Estimated by a model fitted to DFT

ML-estimated HSE06 predicts that Ag on Hf's site next to interstitial Li in monoclinic HfO2 [P21/c] has a binding energy of the complex (> 0 is attractive) for Ag_Hf^{-2} + Li_i^{+1} -> (Ag_Hf-Li_i)^{-1} of 1.27 eV.